Estimated by a model fitted to DFT

## CsCl-type HoRh(100) with a hexagonal YSi2(10-10) overlayer
ML-predicted r2SCAN+rVV10 results
W_sep: 4.02 J m⁻²

## P-3m1 PtSe2(0001) on P-4m2 HgCdTe2(001) [zincblende (100)]
ML-predicted r2SCAN+rVV10 results
remark: this method failed a lab check: work of separation
W_sep: 0.29 J m⁻²

## hexagonal ZnS(10-10) with an orthorhombic Pt3Ge2(001) overlayer
ML-predicted r2SCAN+rVV10 results
remark: this method failed a lab check: work of separation
W_sep: 0.9 J m⁻²

## tetragonal MgF2(101) with a ζ-Fe2N-type W2C(010) overlayer
ML-predicted r2SCAN+rVV10 results
remark: this method failed a lab check: work of separation
W_sep: 0.97 J m⁻²

## cubic CsAu(110) with a CsCl-type HoRh(110) overlayer
ML-predicted r2SCAN+rVV10 results
remark: this method failed a lab check: work of separation
W_sep: 1.12 J m⁻²

## I41/amd Mo2N(100) on Im-3m Nb(110)
ML-predicted r2SCAN+rVV10 results
W_sep: 4.37 J m⁻²

## P4/mbm RbAlF4(001) on F-43m GaN(100)
ML-predicted r2SCAN+rVV10 results
W_sep: 0.37 J m⁻²

## Cu3Au-type HfIr3(110) with a cubic MgAu(100) overlayer
ML-predicted r2SCAN+rVV10 results
W_sep: 3.64 J m⁻²

## half-Heusler YPtSb(110) with a B2 HoHg(111) overlayer
ML-predicted r2SCAN+rVV10 results
remark: this method failed a lab check: work of separation
W_sep: 2.18 J m⁻²

## tetragonal CuGaS2(101) with an orthorhombic SrSn(001) overlayer
ML-predicted r2SCAN+rVV10 results
remark: this method failed a lab check: work of separation
W_sep: 1.44 J m⁻²

## rhombohedral NiS(10-11) with a hexagonal VB2(10-11) overlayer
ML-predicted r2SCAN+rVV10 results
W_sep: 2.1 J m⁻²

## InSe(0001) [P-6m2] with a tetragonal InBi(001) overlayer
ML-predicted r2SCAN+rVV10 results
remark: this method failed a lab check: work of separation
W_sep: 0.24 J m⁻²

## In(101) bonded to rutile-structured OsO2(101)
ML-predicted r2SCAN+rVV10 results
remark: this method has passed no lab check, and failed one on pairs that react
W_sep: 1.44 J m⁻²

## Fm-3m CaS(100) on Fm-3m LaP(100)
ML-predicted r2SCAN+rVV10 results
W_sep: 0.47 J m⁻²

## Cmcm Ta3N5(110) on R-3 CaPdF6(01-12)
ML-predicted r2SCAN+rVV10 results
W_sep: 1.12 J m⁻²

## cubic CoAl(110) with a D0a Cu3Al(100) overlayer
ML-predicted r2SCAN+rVV10 results
W_sep: 3.81 J m⁻²